Predictions of a model fitted to DFT for possibly hypothetical materials (not simulated directly)

[ML-DFT (r2SCAN)] (In,Mo)Ox-inserted amorphous SiO2/HfO2 (inserted cations: 50% In, 50% Mo) (remark: a learned potential made the glass; this method failed a lab check; the HfO2 is largely crystalline): threshold shift = -0.20 V
[ML-r2SCAN+rVV10 with HSE06 band edges] tetragonal HgBeS2 [I-42d, No. 122], palladium on the beryllium site (Pd_Be), in the growth that favours it most (remark: further charges may be stable): formation energy with Fermi level in mid gap = 1.2 eV
[ML-r2SCAN+rVV10] orthorhombic BiO(ClO3) [Pca21, No. 29]: mean electron effective mass = 1.0 m_e
[ML-r2SCAN+U] SrMo(PO4)2 [C2/m]: mean electron effective mass = 9 m_e
[ML-DFT (r2SCAN)] orthorhombic Ca2AgZn [Amm2, No. 38]: bulk modulus = 36 GPa
[ML-DFT (r2SCAN)] face-centered cubic platinum, dilute solid solution of tellurium: heat of solution from its element = 0.6 eV
[ML-DFT (r2SCAN)] Co8Pt2Ge [C2/m]: bulk modulus = 203 GPa
[ML-HSE06 on a learned potential's paths] monoclinic La(HF)(BF4)2F [P21/m, No. 11], H_i migration, ion charge: 1, path: the easiest: migration barrier = 0.3 eV
[ML-DFT (r2SCAN)] O in Al at 750 K: free energy of segregation to grain boundaries = -0.3 eV
[ML-DFT (r2SCAN)] SrO–SiO2–TiO2 glass (43 mol% SrO, 34 mol% SiO2, 23 mol% TiO2) (remark: a learned potential made the glass): estimated gap with tail states = 3.5 eV
[ML-DFT (r2SCAN)] rhombohedral Cl5Bi [R-3m, No. 166]: estimated band gap = 1.8 eV
[ML-DFT (r2SCAN)] orthorhombic Gd3O4Br [Cmcm, No. 63] (remark: without LO-TO splitting): highest zone-center phonon frequency = 582 cm-1
[ML-DFT (r2SCAN)] Mn2Si [P-62m], (20-21) surface: surface energy = 1.8 J/m2
[ML-r2SCAN+rVV10 with HSE06 band edges] SrTiO3 (110) on top of SnF4 (001), fit 2: valence offset (film less substrate) = 4.3 eV
[ML-r2SCAN with HSE06's shift] amorphous Lu62Cu20Si15La3 oxide (remark: a learned potential made the glass; this method failed a lab check): estimated Tauc gap = 4.3 eV
[an ML model of the study of adsorption in HSE06+D4 (starting from r2SCAN's structures)] Cs2Sb4O11 [C2/m], (001) surface: adsorption energy of H by HSE06+D4 = -1.4 eV
[ML-hybrid DFT (HSE06)] TeO2-MgO glass (molar ratio 81:19) (remark: a learned potential made the glass): estimated gap with tail states = 3.4 eV
[ML-DFT (r2SCAN)] tetragonal Ba3MgPa2O9 (121) [P42/n, No. 86]: surface energy = 1.0 J/m2
[ML-DFT (r2SCAN)] hexagonal Mg6IrBi2 [P-62m, No. 189]: plasma frequency = 3.9 eV
[ML-r2SCAN+rVV10] hexagonal YP3O9·3H2O (10-10) [P-6, No. 174]: surface energy = 0.5 J/m2
[ML-DFT (r2SCAN)] orthorhombic Ca2Co2Rh3B4 [Fmmm, No. 69]: shear modulus = 98 GPa
[ML-r2SCAN+rVV10] Pnma YCuS2(100) on P-1 Mg2V2O7(001) (remark: this method failed a lab check): work of separation = 0.8 J/m²
[ML-DFT (r2SCAN)] amorphous Al35La31Si22Ta12 oxide (remark: a learned potential made the glass): estimated gap with tail states = 4.3 eV
[ML-DFT (r2SCAN)] monoclinic Sr14YMg2Ga7Si9 [Cm, No. 8]: plasma frequency = 1.6 eV